Estimates for ideal, clean interfaces

## TbMg(111) [Pm-3m]/Co(0001) [P6_3/mmc] junction
ML-estimated r2SCAN+rVV10 results
separation work: 3.02 J/m^2

## Pbca ZnAs(001) on P42/mbc PdSe(100)
ML-estimated r2SCAN+rVV10 results
separation work: 1.46 J/m^2

## CoSi2(110) [Fm-3m]/ZnTiO3(10-14) [R-3] junction
ML-estimated r2SCAN+rVV10 results
remark: this method failed a lab check: work of separation
separation work: 1.41 J/m^2

## Mo2B(211) [I4/mcm]/C(110) [Fd-3m] junction
ML-estimated r2SCAN+rVV10 results
remark: this method failed a lab check: work of separation
separation work: 5.22 J/m^2

## Cu(110) [Fm-3m]/CoPt(100) [P4/mmm] junction
ML-estimated r2SCAN+rVV10 results
separation work: 3.74 J/m^2

## Nb2AlC(0001) [P6_3/mmc]/LaRh2(111) [Fd-3m] junction
ML-estimated r2SCAN+rVV10 results
separation work: 3.37 J/m^2

## Be(0001) [P6_3/mmc]/AlB2(0001) [P6/mmm] junction
ML-estimated r2SCAN+rVV10 results
separation work: 2.86 J/m^2

## Pd3Sn(111) [Pm-3m]/TiSi2(001) [Fddd] junction
ML-estimated r2SCAN+rVV10 results
separation work: 3.22 J/m^2

## Fm-3m PtIn2(110) on Pnma YF3(010)
ML-estimated r2SCAN+rVV10 results
remark: this method failed a lab check: work of separation
separation work: 0.33 J/m^2

## Cmcm CaSO4(001) on P21/c NdPO4(001)
ML-estimated r2SCAN+rVV10 results
separation work: 0.82 J/m^2

## Fm-3m LaSb(100) on I4/mmm Ba2ZrO4(001)
ML-estimated r2SCAN+rVV10 results
remark: this method failed a lab check: work of separation
separation work: 0.55 J/m^2

## P4/mcc TaTe4(100) on P21/m TaSe3(10-2)
ML-estimated r2SCAN+rVV10 results
separation work: 0.28 J/m^2

## P6/mmm BaAg5(11-21) on Pm-3n Nb3Sn(110)
ML-estimated r2SCAN+rVV10 results
separation work: 2.34 J/m^2

## RbTmS2(0001) [R-3m]/CaI2(0001) [P-3m1] junction
ML-estimated r2SCAN+rVV10 results
separation work: 0.15 J/m^2

## P63/mmc Pt2Si3(10-10) on Pnma CuSbS2(001)
ML-estimated r2SCAN+rVV10 results
remark: this method failed a lab check: work of separation
separation work: 1 J/m^2

## LaRh(010) [Cmcm]/CdSe(110) [F-43m] junction
ML-estimated r2SCAN+rVV10 results
remark: this method failed a lab check: work of separation
separation work: 1.31 J/m^2